Within ML-r²SCAN with hybrid band edges, 1L WS$_2$ covered by a-Ta$_2$O$_5$ (remark: a learned potential made the glass; this method failed a lab check) is found to have an electron barrier of 0.65 eV.
Na2Mg2W2O9 (space group P3c1) was studied in ML-r2SCAN meta-GGA, where its bulk modulus equals 106 GPa.
Within ML-r²SCAN+rVV10 with HSE06 band edges, a lanthanum-on-mercury substitution (LaHg) in MgHgZn$_2$S$_4$ (space group I$\bar{4}$2m) (remark: further charges may be stable) is found to have a transition level above valence band (+1/0) of 2.62 eV.
Li$_2$HgSiO$_4$ (space group Pmn2$_1$) was studied in ML-r2SCAN meta-GGA (remark: without LO-TO splitting), where its highest zone-center phonon equals 907 cm⁻¹.